This document contains no calculations or measurements, only machine-learned estimates of what each named method would give. Some random noise has been added.

Going by ML-r²SCAN, the solute segregation energy (energy with the dopant at its preferred interface site less that with it in the semiconductor) for an extra Au atom between lattice sites located at the Si(110)/Ru (hcp) boundary (remark: an idealized interface) should be -2.27 eV.
ML-r²SCAN predicts the energy of segregation (dopant at the optimal interface site minus dopant in the semiconductor) for interstitial Ta at the interface between Ru and Ge(001) (remark: an idealized interface) to be -2.75 eV.
When an interface between Ta2AlC and Si(001) containing the C-on-Si substitution (remark: an idealized interface) is treated with ML-r²SCAN, the segregation energy (final minus initial energy as the dopant leaves the semiconductor interior for the best interface site) is about -1.0 eV.
Method: ML-r²SCAN; property: segregation energy per atom (most stable interface position minus a position inside the semiconductor); structure: an interface between a-TaYO4 and Si(001) containing Te on the Si sublattice (remark: an idealized interface; a learned potential made the glass); value: -1.42 eV.
For a system consisting of a single Mo interstitial at the buried interface of Li-covered Si(001) (remark: an idealized interface), the ML-r²SCAN segregation energy per dopant atom is about -0.9 eV.
